Estimates, from a fitted model

Each compound, then its ML-estimated Debye temperature Θ_D [kelvin]
Sn0.33In0.67Te is 167
TiGe3 is 421
LaPd2Te2 is 189
Cu3Ga3S10 is 292
Zr0.04Ce0.96ReSi is 225
Co3(N25Si4)2 is 353
K5HC2O4 is 278
Cr9Zn4Bi9 is 187
Pb0.2Sn0.9Se0.1Te0.8 is 178
In0.99H0.01 is 109
Dy5Fe2Sn4 is 238
Mo5P1.5B1.5 is 475
Mo0.99W0.01 (#229) is 455
Ti3Ru2Ga3 is 394
CeErSe is 208
Sr2Dy4CoSe9 is 232
Fe2O12Si3Zn3 is 629
Zn2Ge3O3 is 348
ScRh3B0.83C0.17 is 400
Ba0.79Pr0.21Pb3 is 132
AgBi is 120
TbGd is 170
NbSe1.67Te0.33 is 206
EuMoGe3 is 274
RbP2Os2 is 238
YSiRh4 is 371
NaGaSb4 is 188
Pb0.9Sn0.1Se0.95Te0.05 (#225) is 175
BaMn4Sb12 is 231
LaMn4P3 is 408
Fe0.79Ni0.21 is 402
SReAl is 346